Predictions of a model fitted to DFT for materials that may not exist:

La2InAgSnPt (space group #12); ML-DFT (r2SCAN); intraband plasma frequency: 2.30 eV
SnFe4As12 (space group Im-3); ML-r2SCAN, from the Fermi surface; ⟨ωp⟩: 1.41 eV
Fe6Ge2C (space group #123); ML-DFT (r2SCAN); intraband plasma frequency: 2.73 eV
La6Ni3Sn14 (space group Pmm2); ML-DFT (r2SCAN); intraband plasma frequency: 3.08 eV
Y4B4Br5 (space group #12); ML-r2SCAN+rVV10; intraband plasma frequency: 1.84 eV
MnEuV2O8 (space group I-4m2); ML-DFT (r2SCAN); intraband plasma frequency: 0.43 eV
CaAg3Al2 (space group C2/m); ML-DFT (r2SCAN); intraband plasma frequency: 4.50 eV
Pd5Mg4Al (space group #12); ML-DFT (r2SCAN); intraband plasma frequency: 6.53 eV
ZrNb3Ni2Rh6 (space group #166); ML-DFT (r2SCAN); intraband plasma frequency: 3.12 eV
Mg4Rh3Au (space group #139); ML-DFT (r2SCAN); intraband plasma frequency: 5.70 eV
PTe5 (space group #65); ML-r2SCAN+rVV10; intraband plasma frequency: 6.72 eV
TaNiPtZn (space group #216); ML-DFT (r2SCAN); intraband plasma frequency: 4.22 eV
CaIr2Si5 (space group #71); ML-DFT (r2SCAN); intraband plasma frequency: 4.25 eV
Zr16Be3Ni3C8 (space group #12); ML-DFT (r2SCAN); intraband plasma frequency: 2.07 eV
Mg2Au2Ga (space group #127); ML-DFT (r2SCAN); intraband plasma frequency: 6.87 eV
Li7Mg3MnRu3Rh2 (space group #15); ML-DFT (r2SCAN); intraband plasma frequency: 3.08 eV
InGa3 (space group I-42d); ML-DFT (r2SCAN); intraband plasma energy at the r2SCAN level: 5.07 eV
Mn3Zn11Cu18Ir4Pt2 (space group #123); ML-DFT (r2SCAN); intraband plasma frequency: 4.08 eV
TaNbWRu (space group #174); ML-DFT (r2SCAN); intraband plasma frequency: 4.07 eV
VCo4Pd (space group #216); ML-DFT (r2SCAN); intraband plasma frequency: 3.83 eV
Ni3ZnGa2 (space group #123); ML-DFT (r2SCAN); intraband plasma frequency: 6.51 eV
Ba2InBi8Pd4Au (space group #186); ML-DFT (r2SCAN); intraband plasma energy at the r2SCAN level: 2.94 eV
Y2MgGe2 (space group #178); ML-DFT (r2SCAN); intraband plasma frequency: 1.64 eV
Ba2Y3Al (space group #8); ML-DFT (r2SCAN); intraband plasma frequency: 1.41 eV
VPdIr2 (space group #123); ML-DFT (r2SCAN); intraband plasma frequency: 5.34 eV
Sc6Ba3AsSe2 (space group #12); ML-DFT (r2SCAN); intraband plasma frequency: 1.51 eV
Fe2Rh3Pt3 (space group #47); ML-DFT (r2SCAN); intraband plasma frequency: 5.08 eV
Sr2Zn5In (space group #63); ML-DFT (r2SCAN); intraband plasma frequency: 3.46 eV
CeCrFe4 (space group F-43m); ML-DFT (r2SCAN); intraband plasma frequency: 2.87 eV
GdPt (space group #221); ML-r2SCAN, from the Fermi surface; ⟨ωp⟩: 6.09 eV
URh2Ge2 (space group #139); ML-DFT (r2SCAN); intraband plasma frequency: 2.80 eV
Tb16ZnTc4P21 (space group #81); ML-r2SCAN, from the Fermi surface; ⟨ωp⟩: 1.39 eV